Estimated by a model fitted to DFT

crystal & method & remark & work of separation [J/m^2] \\
\hline
P6/mmm YCu5(10-10) on Cmcm NiB(010) & ML-predicted r²SCAN+rVV10 & - & 2.92 \\
D03 LaMg$_{3}$(100) grown on pyrochlore La$_{2}$Sn$_{2}$O$_{7}$(100) & ML-predicted r²SCAN+rVV10 & this method failed a lab check: work of separation & 3.8 \\
CrB-type TaB(001) grown on tetragonal Mo$_{2}$N(100) & ML-predicted r²SCAN+rVV10 & - & 4.17 \\
Sc(0001)/NiGe(011) (MnP type) & ML-predicted r²SCAN+rVV10 & this method has passed no lab check, and failed one on pairs that react & 3.73 \\
Fd-3m NdPt2(100) on P4/nmm BaHI(001) & ML-predicted r²SCAN+rVV10 & this method failed a lab check: work of separation & 0.65 \\
L12 ThRh$_{3}$(100) grown on double perovskite Ca$_{3}$WO$_{6}$(001) & ML-predicted r²SCAN+rVV10 & this method failed a lab check: work of separation & 2.11 \\
Ba(110)/BeO(11$\bar{2}$0) (wurtzite type) & ML-predicted r²SCAN+rVV10 & this method failed a lab check: a work of adhesion's change between two substrates & 0.53 \\
spinel MgSc$_{2}$S$_{4}$(110) grown on cubic Cu$_{3}$VS$_{4}$(110) & ML-predicted r²SCAN+rVV10 & - & 1.35 \\